Provenance: each value below was estimated by a machine-learned model emulating the named method, and none was calculated or measured. Some random noise has been added.

Next is a vacancy–silver defect pair (V(F)–Ag(i)) in cubic CaF2, where ML-predicted HSE puts the association energy (neutral pair from neutral constituents, positive = bound) at 1.3 eV.
For a bismuth-for-oxygen substitution complexed with a hydrogen-for-oxygen substitution in antiferrodistortive SrTiO3, the binding energy (positive if they attract) (between neutral defects) at the ML-predicted HSE level of theory is about 0.05 eV.
The ML-predicted HSE result for the binding energy of the complex for neutral pair from neutral constituents (positive means attraction) of Cl(O)–Zr(i) in cubic scandium sesquioxide is about -1.2 eV.
The E_bind (> 0 is attractive) for neutral pair from neutral constituents for the Ni_Sn–O_i pair in rutile tin dioxide, according to ML-predicted HSE, is 0.7 eV.
